Neural-network predictions for known or invented materials (not simulated directly)

compound & method & remark & W$_{sep}$ [J m-2] \\
\hline
film of Gd$_{2}$Sn$_{2}$O$_{7}$(110) [Fd-3m] on Ga$_{2}$AsP(100) [P-4m2] [zincblende (110)] & ML-r2SCAN+rVV10 & this method failed a lab check & 0.9 \\
Fm-3m Al(100) on Pnnm FeP2(010) & ML-r2SCAN+rVV10 & this method failed a lab check & 2.1 \\
film of TiS$_{3}$(001) [P2$_{1}$/m] on BeSe(110) [F-43m] & ML-r2SCAN+rVV10 & this method failed a lab check & 0.2 \\
P-6m2 WC(10-10) on Fm-3m CaTe(100), fit 2 & ML-r2SCAN+rVV10 & this method failed a lab check & 0.8 \\
P21/c MoO2(010) on I4/mmm Sr4P2O(001), fit 4 & ML-r2SCAN+rVV10 & this method failed a lab check & 1.1 \\
film of CaMg$_{2}$As$_{2}$(0001) [P-3m1] on Li$_{2}$Se(110) [Fm-3m] & ML-r2SCAN+rVV10 & this method failed a lab check & 0.7 \\
film of TiIr$_{3}$(100) [Pm-3m] on MgTe(11-20) [P6$_{3}$mc] & ML-r2SCAN+rVV10 & this method failed a lab check & 2.1 \\
film of Na$_{2}$PtO$_{2}$(010) [Immm] on CaP(10-10) [P-62m], coincidence cell 2 & ML-r2SCAN+rVV10 & this method failed a lab check & 1.3 \\
P-3m1 Ho2O2Se(01-11) on F-43m BeSe(110) & ML-r2SCAN+rVV10 & this method failed a lab check & 0.7 \\
film of Pt(110) [Fm-3m] on Ag$_{2}$ZnSiS$_{4}$(010) [Pc] & ML-r2SCAN+rVV10 & this method failed a lab check & 1.8 \\
film of HfC(100) [Fm-3m] on ScAlN$_{2}$(010) [Pmc2$_{1}$] [wurtzite (10-10)] & ML-r2SCAN+rVV10 & this method failed a lab check & 1.6 \\
film of Au(110) [Fm-3m] on Ca$_{3}$SiO(100) [Pnma] & ML-r2SCAN+rVV10 & this method failed a lab check & 2.4 \\
film of Sr$_{3}$Sn$_{2}$O$_{7}$(100) [Cmcm] on CaNb$_{2}$O$_{4}$(100) [Pbcm], coincidence cell 2 & ML-r2SCAN+rVV10 & this method failed a lab check & 1.2 \\
film of NbFeSb(110) [F-43m] on RbSmO$_{2}$(10-14) [R-3m] & ML-r2SCAN+rVV10 & this method failed a lab check & 1.1 \\
Fm-3m Cu(111) on P63/mmc Hf(10-10) & ML-r2SCAN+rVV10 & this method failed a lab check & 3.7 \\
film of CoPt(100) [P4/mmm] on CaH$_{2}$(011) [Pnma] & ML-r2SCAN+rVV10 & this method failed a lab check & 2.3 \\
film of MoSi$_{2}$(001) [I4/mmm] on Mg$_{2}$NF(001) [I4$_{1}$/amd] & ML-r2SCAN+rVV10 & this method failed a lab check & 1.5 \\
film of MgF$_{2}$(100) [P4$_{2}$/mnm] on InGaP$_{2}$(112) [P-4m2] [zincblende (110)] & ML-r2SCAN+rVV10 & this method failed a lab check & 0.4 \\
film of Nb$_{3}$B$_{4}$(001) [Immm] on AgCd$_{2}$GaS$_{4}$(100) [Pmn2$_{1}$] & ML-r2SCAN+rVV10 & this method failed a lab check & 2.5 \\
R-3 CaSnO3(10-14) on Pm-3m YF3(110) & ML-r2SCAN+rVV10 & this method failed a lab check & 1.5 \\
film of Al$_{2}$O$_{3}$(01-12) [R-3c] on Ag$_{3}$PO$_{4}$(110) [P-43n] & ML-r2SCAN+rVV10 & this method failed a lab check & 1.2 \\
film of Ag$_{3}$Sn(100) [Pmmn] on Ni(110) [Fm-3m] & ML-r2SCAN+rVV10 & this method failed a lab check & 2.9 \\
film of CuSbS$_{2}$(001) [Pnma] on Ra(100) [Im-3m] & ML-r2SCAN+rVV10 & this method failed a lab check & 2.1 \\
film of Al$_{2}$O$_{3}$(100) [C2/m] on Ag$_{2}$ZnSnS$_{4}$(001) [I-42m] & ML-r2SCAN+rVV10 & this method failed a lab check & 0.5 \\